Estimates, from a fitted model

Columns: ML-estimated volume per atom [Å³]; ML-estimated thermal conductivity [W m⁻¹ K⁻¹]; ML-estimated formation energy [eV per atom]; ML-estimated compression modulus [GPa]; ML-estimated shear modulus [GPa]
BaV₂NiO₇ is 13.53, 2.23, -2.5, 58, 34.7
Al₆Co₃Re₂ is 13.32, 18.2, -0.45, 186, 100
Co₁₁In₂₀Y₄ is 19.03, 11.6, -0.24, 96, 46.7
MnZn8Ge6O21 (R-3c) is 12.16, 4.34, -1.9, 140, 47.9
Li2VFeF7 is 11.26, 2.16, -3.0, 66, 30.0
KLaNCl3O3 is 20.2, 1.21, -1.9, 27.2, 10.7
Ti2Mn0.9Sr0.1ZnO6 is 10.71, 2.63, -2.8, 177, 72
Sr₅Sb₃H is 31.7, 1.26, -1.1, 36.3, 24.1
Ca₃In₄Co₈ is 17.78, 11.2, -0.16, 83, 36.6
CeZn₃Fe₂ is 16.48, 10.4, -0.22, 91, 38.5
CaSe2P4 is 22.8, 2.69, -0.65, 34.7, 20.6
LaC₇H₈BrO₃ is 11.62, 1.98, -0.60, 17.8, 8.9
CaIBr is 36.8, 1.40, -2.1, 15.0, 8.4
Cs₆Na₂AlFe₅F₂₅ is 16.82, 1.50, -2.9, 32.1, 17.2
trigonal Ba₃Zn₃SP₂O₁₄ (P321) is 14.17, 1.31, -2.6, 76, 32.7
SrSi₂(BBr₄)₂ is 29.6, 0.74, -1.0, 14.3, 7.6
TmB₂N₂ is 9.91, 29.5, -1.3, 171, 114
BePI₅ is 38.3, 1.13, -0.33, 9.9, 5.5
AuSeBr₇ is 32.7, 0.64, -0.19, 10.8, 5.4
BaInO₃ is 15.08, 4.09, -2.3, 119, 55
Sc4C3 is 13.69, 8.9, -0.73, 131, 68
La₂₁Sb₇Ru₈C₁₂ is 23.3, 1.47, -0.69, 79, 34.9
Ba₂Zn₂O₂SeS is 20.8, 1.65, -2.1, 61, 32.1
Ho₃TiP₅ is 18.78, 10.7, -1.4, 101, 62
TlSbClF3 is 21.2, 0.56, -1.9, 19.9, 9.7
trigonal Nb₂N₀.₇O₀.₃ (P3̄1m) is 13.58, 19.8, -1.1, 254, 116
Li₂CdSI₂ is 28.0, 0.96, -1.1, 22.4, 9.6
Rb2Rh1.9In0.1B2O7 is 13.85, 2.93, -1.9, 75, 37.0
PdHfGe is 16.68, 4.61, -0.9, 167, 79
NdSeO₂ is 17.22, 3.23, -2.5, 80, 33.9
Al₄FePH₁₀S₂F₆ is 12.07, 2.20, -1.4, 28.7, 17.6
Eu₂O₇Pb₂ is 14.12, 2.38, -2.2, 160, 68